Y5AgIn4 (space group P4/mmm) | ML-DFT-r2SCAN | elastic tensor component C33 80 GPa
Zr3CoIn8 (space group R3m) | ML-DFT-r2SCAN | elastic tensor component C33 141 GPa
La2TiCo (space group R3m) | ML-r²SCAN+rVV10 | elastic tensor component C33 54 GPa
TiB8Pb3F32 (space group Ibam) | ML-r²SCAN+rVV10 | elastic tensor component C33 52 GPa
ZnGaBiSe (space group P3m1) | ML-r²SCAN+rVV10 | elastic tensor component C33 100 GPa
AsCo2Al4 (space group I4/mmm) | ML-DFT-r2SCAN | elastic tensor component C33 229 GPa
Ba2CrIr3O12 (space group R-3m) | ML-DFT-r2SCAN | elastic tensor component C33 208 GPa
SrGa2GeSi (space group Pmm2) | ML-DFT-r2SCAN | elastic tensor component C33 106 GPa
La7Mn7Si14B9Ru (space group Imm2) | ML-DFT-r2SCAN | elastic tensor component C33 225 GPa
V3YO4 (space group Pmm2) | ML-DFT-r2SCAN | elastic tensor component C33 300 GPa
Sc2Rh12P7 (space group I4mm) | ML-DFT-r2SCAN | elastic tensor component C33 320 GPa
Zn3HgBr8 (space group P1) | ML-r²SCAN+rVV10 | elastic tensor component C33 26 GPa
La5Al2Sn (space group I4/mcm) | ML-DFT-r2SCAN | elastic tensor component C33 52 GPa
Mg3Zr2Cu4 (space group R-3) | ML-DFT-r2SCAN | elastic tensor component C33 151 GPa
Sr3CaWN5 (space group P-1) | ML-DFT-r2SCAN | elastic tensor component C33 134 GPa
Hf2Ru5Ir (space group Amm2) | ML-DFT-r2SCAN | elastic tensor component C33 417 GPa
Zr3TaNbNi6 (space group Cmcm) | ML-DFT-r2SCAN | elastic tensor component C33 253 GPa
NdLi4B4 (space group R-3c) | ML-DFT-r2SCAN | elastic tensor component C33 124 GPa
WPd2 (space group Cmcm) | ML-DFT-r2SCAN | elastic tensor component C33 443 GPa
Mn5As6Pt (space group Immm) | ML-DFT-r2SCAN | elastic tensor component C33 127 GPa
Sc2Mg2PtFeZn2 (space group P-4m2) | ML-DFT-r2SCAN | elastic tensor component C33 109 GPa
SrBaCu2Zn2 (space group P-3m1) | ML-DFT-r2SCAN | elastic tensor component C33 47 GPa
KGdCu2P2 (space group P-3m1) | ML-r²SCAN+rVV10 | elastic tensor component C33 75 GPa
Li3MgB6C6 (space group P-31m) | ML-DFT-r2SCAN | elastic tensor component C33 201 GPa
Nb2CoIr (space group I4/mmm) | ML-DFT-r2SCAN | elastic tensor component C33 344 GPa
KLiHfO3 (space group Cmcm) | ML-DFT-r2SCAN | elastic tensor component C33 225 GPa
K3NaZn12O14 (space group Pm) | ML-r²SCAN+rVV10 | elastic tensor component C33 146 GPa
LaBiSb (space group Cmce) | ML-r²SCAN+rVV10 | elastic tensor component C33 94 GPa
SiSnGeAs (space group Cmmm) | ML-DFT-r2SCAN | elastic tensor component C33 99 GPa
BaMg3TiN4 (space group Cm) | ML-DFT-r2SCAN | elastic tensor component C33 205 GPa
Sc12Fe2Co3Pd3Pt9 (space group P1) | ML-DFT-r2SCAN | elastic tensor component C33 204 GPa
Sr3Zn2Ga (space group Cmmm) | ML-DFT-r2SCAN | elastic tensor component C33 49 GPa